Estimates only: a machine-learned model predicted what each named method would give, and no value below is a calculation or measurement. Some random noise has been added.

For a system consisting of the N_Si substitutional defect sitting between the TaB2 (AlB2 type) film and the Si(110) surface (remark: an idealized interface), the estimated DFT (r2SCAN) solute segregation energy (energy with the dopant at its preferred interface site less that with it in the semiconductor) is -2.81 eV.
Result for Li on Cd's site next to interstitial F in zinc-blende CdTe (F-43m), estimated hybrid DFT (HSE06) level, binding energy Eb (neutral defects, > 0 is attractive): about 0.60 eV.
Estimated pair binding energy (neutral pair from neutral constituents, energy released on pairing) for phosphorus incorporated on the indium sublattice paired with hydrogen incorporated on the oxygen sublattice (P$_\text{In}$–H$_\text{O}$) in bixbyite In$_{2}$O$_{3}$ (Ia$\bar{3}$, cubic) (estimated hybrid DFT (HSE06)): about -0.05 eV.
The entry for the Ti_i-Zn_i associate in B3 AlAs records the estimated hybrid DFT (HSE06) binding energy (positive if they attract) (between neutral defects) as 1.5 eV.
We consider TiAl(101) deposited over 1/4 ML of N on CaF2(111) (remark: not checked against measurements), for which the estimated DFT (r2SCAN) interfacial work of separation is 0.7 J m⁻².
The estimated DFT (r2SCAN) prediction for the interfacial work of separation (both surfaces relaxed, impurity retained by the one that binds it more strongly) of a film of Sr(111) on W-terminated WC(0001) with Ti at 1.43 monolayer coverage at the interface (remark: not checked against measurements) is about 1.2 J m⁻².
Modelling the C_i defect at the interface that Si(100) forms with Mo3Ge (remark: an idealized interface) with estimated DFT (r2SCAN), one finds that the segregation energy (energy change on moving the dopant from inside the semiconductor to its most stable interface site) is -2.9 eV.
The estimated hybrid DFT (HSE06) data give the sequential binding energy (energy with which the preformed neutral cluster holds one further neutral interstitial) for silicon containing the Pd interstitial attached to a dopant-vacancy complex of composition CV as 4.47 eV.
The estimated DFT (r2SCAN) functional places the dopant segregation energy for Ta2B on Si(111) with Sb on the Si sublattice at the interface (remark: an idealized interface) at -0.6 eV.
Next is Se on the Si site neighboring a N interstitial defect in zincblende Si<sub>0.5</sub>Ge<sub>0.5</sub> (an ordered alloy), where estimated hybrid DFT (HSE06) puts the binding energy (positive if they attract) (between neutral defects) at 1.0 eV.
Applied to a film of W(110) on Ti-terminated Ti5Si3(0001) with Zr impurities at 2.1e14 cm⁻² at the interface (remark: not checked against measurements), estimated DFT (r2SCAN) gives the work of separation (relaxed separated slabs minus the joined interface, per unit area, with the impurity on its preferred side) as about 3.1 J m⁻².
Estimated hybrid DFT (HSE06) | the Co(i)-Te(O) complex in monoclinic ZrO2 | binding energy (positive if they attract) (between neutral defects) | about 0.09 eV
If estimated r2SCAN+rVV10 is used for TiN(001) in contact with Al-terminated V2AlC(0001) across an interface containing H at 0.20 monolayer coverage (remark: this method has passed no lab check, and failed one on pairs that react), the resulting relaxed separation work is 1.49 J m⁻².
